The following values are all machine-learning estimates of the named functional's results, rather than calculations or measurements. Some random noise has been added.

The ML-estimated HSE06 association energy (energy released on pairing, with all species neutral) for a complex of the Se_C substitutional defect and the Ni_C substitutional defect at nearest-neighbour separation in C (Fd-3m) is about 4.2 eV.
The relaxed work of adhesion for a film of Nb(110) on TiAl-ended antiperovskite-type Ti3AlN(111) with 5.1 atoms/nm² of F at the interface (remark: not checked against measurements), according to ML-estimated r2SCAN, is 1.79 J/m2.
With the ML-estimated r2SCAN functional, the segregation energy (dopant energy at the best interface site minus that inside the semiconductor) for the Cr_i defect at an interface site in the Zr5Si3 (Mn5Si3 type)/Si(111) stack (remark: an idealized interface) works out to -3.5 eV.
The pair dissociation energy (energy needed to split the neutral pair into isolated neutral defects) obtained with ML-estimated HSE06 for one Br atom in place of a host O atom and the H-on-O substitution on neighbouring sites in hexagonal La2O3 is 2.6 eV.
Our ML-estimated HSE06 estimate of the trap binding energy (last interstitial only, all species neutral, positive if trapped) for silicon containing Zn at an interstitial site attached to a single P4V defect is about 4.0 eV.
